Output of a DFT surrogate for real and hypothetical materials (not first-principles results).

compound, functional, remark, work of adhesion [J m⁻²]
bilayer BiOI, ML-r2SCAN+rVV10, this method failed a lab check, 0.270